Values estimated by a neural network for real and hypothetical materials

monoclinic Ba2SbIr3Au12 in No. 12
functional: ML-HSE06
predicted bandgap: 0.00 eV

tetragonal HfAlFe2Si2IrRu in No. 134
functional: ML-HSE06
predicted bandgap: 0.26 eV

Ca8Co3N8 in C2/m
functional: ML-HSE06
predicted bandgap: 1.20 eV

orthorhombic Zr3SiSn9Ge3Te12S4 in No. 19
functional: ML-HSE06
predicted bandgap: 0.60 eV